Estimated by a model fitted to DFT

estimated r2SCAN+rVV10 run on orthorhombic NiSi(001) on tetragonal CoPt(100) finished: work of separation per unit area = 4.4 J/m2
estimated r2SCAN+rVV10 run on L12 PaIr₃(110) on face-centered cubic Th(100) finished: work of separation per unit area = 4.92 J/m2